A fitted model's guesses for possibly hypothetical materials.

When KLi2V3Cl6O6 (space group Pnma) is calculated with ML-G0W0 with spin-orbit coupling, the predicted energy gap is 4.36 eV.
When SiGe7O8F16 (space group C2) is calculated with ML-HSE06, the predicted energy gap is 6.17 eV.
We ran ML-HSEsol on LiAl2In2Si2As7 (space group P-1) and found that its predicted energy gap is 1.67 eV.
We ran ML-HSE06 on Sr2Co2TeSeF2 (space group P4mm) and found that its predicted energy gap is 1.45 eV.